A fitted model's guesses for materials that may not exist:

We ran ML-HSE06 hybrid DFT on a hydrogen interstitial (H_i) in Fr2HgSnS4 (I-42m) (remark: further charges may be stable) and found that its donor level (0/+) above E_v is 2.12 eV.
When lanthanum replacing barium (LaBa) in BaNiO2 (Cmcm) is calculated with ML-HSE06 hybrid DFT (remark: further charges may be stable), the donor level (0/+) above E_v is 1.75 eV.
We ran ML-r2SCAN with HSE06 band edges on Re on Sc's site in LaScO3 (Pnma) (remark: further charges may be stable) and found that its donor level (0/+) above E_v is 3.75 eV.
When a bismuth-on-silver antisite defect (BiAg) in AgBi2S3Cl (P2_1/m) is calculated with ML-r2SCAN+rVV10 with HSE06 band edges (remark: further charges may be stable), the donor level (0/+) above E_v is 1.44 eV.
When carbon replacing nitrogen (CN) in Ba3NF3 (P2_1/m) is calculated with ML-r2SCAN with HSE06 band edges (remark: further charges may be stable), the donor level (0/+) above E_v is 0.95 eV.
When interstitial O in HoNbO4 (I41/amd) is calculated with ML-r2SCAN with HSE06 band edges (remark: further charges may be stable; 4f levels left out), the donor level (0/+) above E_v is 0.91 eV.
We ran ML-r2SCAN with HSE06 band edges on Mo on As's site in AuAsO4 (C2/c) (remark: further charges may be stable) and found that its donor level (0/+) above E_v is 2.16 eV.
When boron replacing carbon (BC) in AlC6As (P6_3mc) is calculated with ML-HSE06 hybrid DFT (remark: further charges may be stable), the donor level (0/+) above E_v is 0.25 eV.